Values estimated by a neural network (not calculations)

La2MgAg (P4/mmm); ML-r²SCAN; shear modulus 17.8 GPa
Ta–La–O glass (20.9 at.% Ta, 10.8 at.% La and 68.4 at.% O); ML-r²SCAN+rVV10 (remark: a learned potential made the glass); density 7.38 g/cm³
YAgSe2 (R3m); ML-HSE06; formation energy -1.42 eV per atom
Sb2S3(100) with a ZnSiN2(010) overlayer; ML-r²SCAN+rVV10 with HSE06 band edges; valence offset (film less substrate) -1.05 eV
Zr3Sn on amorphous ZrO2 with 2 O/nm² between them; ML-r²SCAN (remark: a learned potential made the glass); unrelaxed work of separation 3.77 J/m²
ScNiSi/AlGaN2(000-1) interface; ML-r²SCAN; interface energy 0.37 J/m²
amorphous B66Si28Te6 oxide; ML-r²SCAN with HSE06's shift (remark: a learned potential made the glass; this method failed a lab check); estimated Tauc gap 5.84 eV
Ge–Zn–Te–O glass (18.3 at.% Ge, 16.7 at.% Zn, 3.9 at.% Te and 61.1 at.% O); ML-r²SCAN+rVV10 (remark: a learned potential made the glass); Young's modulus 70 GPa
HgSr3O4 (P-3m1), (10-13) slab; ML-r²SCAN; surface energy 0.65 J/m²
ZnGeAsTe glass (atomic ratio Zn:Ge:As:Te = 6:18:38:38); ML-r²SCAN+rVV10 (remark: a learned potential made the glass); density 5.20 g/cm³
Pd4Se(110)/SnF4(001) junction; ML-r²SCAN+rVV10 (remark: this method failed a lab check); work of separation 0.52 J/m²
ordered Zn0.125Cd0.875Te (F-43m, No. 216), substitutional Au on the Te site, under the most favorable growth conditions for the defect; ML-r²SCAN+rVV10 with HSE06 band edges (remark: further charges may be stable); formation energy with Fermi level in mid gap 1.74 eV
Ni4OF6 (P63mc); ML-r²SCAN; shear modulus 45.2 GPa
GeAsSbSeS glass (atomic ratio Ge:As:Sb:Se:S = 10:38:5:5:42); ML-HSE06 (remark: a learned potential made the glass); estimated gap without tail states 2.33 eV
MgGeS2 (P63mc); ML-r²SCAN; bulk modulus 51.8 GPa
RhSF (P3m1); ML-r²SCAN+rVV10; electron effective mass 1.36 electron masses